ML estimates (not first-principles results)

When a La10N3Sn4(105) slab in I4/mmm is calculated with ML-r²SCAN, the H adsorption energy (r2SCAN) is -1.0 eV.